Machine-learning estimates, not calculations

At the surrogate HSE06 hybrid DFT level, the Clᵢ-Se_O complex in α-Al₂O₃ (remark: shallow levels aren't counted) shows a (0/+) defect level above the top of the valence band of 3.51 eV.
According to estimated HSE06 hybrid DFT, the Sc_Si-P_Si complex in α-quartz SiO₂ (P3₂21) (remark: shallow levels aren't counted) has a (2−/0) defect level above the top of the valence band of 6.7 eV.